Surrogate-model predictions

## monoclinic HfO2, substitutional Sn on the Hf site directly beside substitutional Re on the Hf site
ML-predicted HSE06 results
remark: shallow levels aren't counted
+1/0 transition level relative to the CBM (downward): 1.92 eV

## fluorite CaF2, Cu on the Ca site beside Ag on the Ca site
ML-predicted HSE06 results
binding energy (positive if they attract) (Fermi level at mid-gap): 0.01 eV

## silicon, nearest-neighbor pair of Se at a Si site and Ag at a Si site
ML-predicted HSE06 results
remark: shallow levels aren't counted
position of the +2/+1 level above the VBM: 0.02 eV

## α-Al2O3 [R-3c], Ag_Al-O_Al pair
ML-estimated HSE06 results
remark: shallow levels aren't counted
transition level above valence band (+3/+2): 0.12 eV

## bulk 2H-WS2, one Sr atom in place of a host W atom as a nearest neighbour of Ti at a site normally held by W
surrogate HSE06 results
remark: shallow levels aren't counted
thermodynamic charge transition level (-1/-2) from the valence band: 0.85 eV

## ZB GaAs, antimony replacing a gallium atom next to a potassium atom at an interstitial site
ML-estimated HSE06 results
E_B (neutral): -0.09 eV

## 4H-SiC, Na at an interstitial site directly beside Ta occupying one Si site
surrogate HSE06 results
E_B (neutral): 1.23 eV

## zinc-blende SiGe, one S atom in place of a host Ge atom paired with one F atom in an interstitial position at nearest-neighbour distance, an ordered alloy
estimated HSE06 results
remark: shallow levels aren't counted
+1/-1 level, VBM-referenced: 1.01 eV

## β-Si3N4, Sn on Si's site next to interstitial Cr
ML-predicted HSE06 results
complex binding energy for total charge 0: 0.85 eV

## rutile TiO2, nearest-neighbour configuration of the Nb-on-Ti substitution and substitutional C on the Ti site
ML-HSE06 results
remark: shallow levels aren't counted
thermodynamic charge transition level (+1/-1) from the valence band: 3.07 eV

## wurtzite AlN [P63mc], Ag_Al-Mn_Al complex
ML-predicted HSE06 results
complex binding energy, Ag_Al(-2) + Mn_Al(0) → Ag_Al–Mn_Al(-2): 0.35 eV

## ZrO2 [P21/c], migration of interstitial Ta, monoclinic, charge +3
ML-r2SCAN results
migration energy: 2.37 eV

## Ge [Fd-3m], magnesium hopping via vacancies, diamond-cubic, on Ge's site, paired with a vacancy of Ge, charge -3
estimated HSE06 results
activation energy for migration: 1.2 eV

## YF3, W(i), q = 0, orthorhombic
ML-predicted r2SCAN results
migration barrier: 1.27 eV

## CdTe, Si in interstitial configuration with charge +1, zinc-blende
surrogate r2SCAN results
migration enthalpy: 0.59 eV

## InGaZnO4 [P2/m], 1NN complex of a vacancy left by a missing Zn atom with a single Nb atom replacing Zn, an ordered alloy
ML-HSE06 results
remark: shallow levels aren't counted
transition level above valence band (+2/+1): 0.32 eV

## ZrSiO4 [I41/amd], Ti(i), q = 0, zircon-type
ML-estimated r2SCAN results
energy barrier for diffusion (excluding formation): 0.51 eV

## cubic Y2O3, Sr at a site normally held by Y and the C interstitial on neighbouring sites
ML-HSE06 results
energy gain upon Sr_Y(-1) + C_i(+2) → Sr_Y–C_i(+1): 0.93 eV

## β-Ga2O3, substitutional Cl on the O site adjacent to substitutional Mo on the Ga site
estimated HSE06 results
complex binding energy for total charge +2: -0.56 eV

## cubic Sc2O3 [Ia-3], Al on Sc's site next to interstitial C
ML-HSE06 results
remark: shallow levels aren't counted
ε(+2/+1) − E_V: 3.12 eV

## HfZrO4 [Pc], extra Be atom between lattice sites in the first coordination shell of Si substituting for Zr, an ordered alloy
ML-HSE06 results
remark: shallow levels aren't counted
(+2/0) level measured from the valence band maximum: 4.2 eV

## HfSiO4, interstitial Nb in the +1 charge state, zircon-type
ML-estimated r2SCAN results
migration barrier: 0.56 eV

## rhombohedral LaAlO3, C_Al-In_La pair
ML-estimated HSE06 results
remark: shallow levels aren't counted
-1/-2 charge-state transition energy above the VBM: 5.13 eV

## rutile SnO2, Cd_Sn-Ga_O complex
ML-estimated HSE06 results
binding energy evaluated at the valence band's top: 2.65 eV

## 2H-MoS2 [P63/mmc], complex of Te substituting for S and Ti in place of one Mo atom
ML-HSE06 results
remark: shallow levels aren't counted
E(-1/-2) − E_VBM: 0.72 eV

## NiSi2, Ga substituting Ni and migrating via a Ni vacancy, fluorite-type
ML-estimated r2SCAN results
energy barrier for diffusion (excluding formation): 3.46 eV

## Si2N2O [Cmc21], carbon at a silicon site next to selenium substituting for nitrogen
ML-estimated HSE06 results
remark: shallow levels aren't counted
transition level above valence band (+1/-1): 4.09 eV

## C [Fd-3m], +2 state of mobile interstitial Pt, diamond-cubic
ML-predicted HSE06 results
migration barrier: 4.43 eV

## h-BN [P63/mmc], single La atom replacing B adjacent to F substituting for N
ML-predicted HSE06 results
remark: shallow levels aren't counted
-1/-2 level, VBM-referenced: 5.24 eV

## wurtzite GaN [P63mc], Cl_N-Y_Ga complex
ML-predicted HSE06 results
remark: shallow levels aren't counted
transition level above valence band (+2/0): 3.04 eV

## bixbyite In2O3, S_O substitutional defect directly beside Na occupying one In site
ML-predicted HSE06 results
neutral-state association energy: 3.61 eV

## rock-salt MgO, Sr substituting for Mg paired with a missing Mg atom
surrogate HSE06 results
remark: shallow levels aren't counted
ε(+1/0) referenced to the valence band edge: 0.45 eV